Zr0.53B0.13N0.34 glass (3.048 g/cm3) by ML-r2SCAN+rVV10 (remark: a learned potential made the glass) => Young's modulus 250 GPa
potassium cerium selenide (K2CeSe3) (C2/m) by ML-r2SCAN+rVV10 => predicted bandgap energy 1.2 eV
K2YAg10SeS7 (001) (C2) by ML-r2SCAN+rVV10 => surface formation energy 0.4 J/m²
K0.5Ag0.5Ta0.75Nb0.25O3–LaSc0.75In0.25O3 heterointerface on SrHf0.25Ge0.75O3(001) by an ML model of a dielectric-dependent hybrid + SOC (remark: this method failed a lab check) => conduction band offset ΔE_c (positive if lower in K0.5Ag0.5Ta0.75Nb0.25O3) 3.1 eV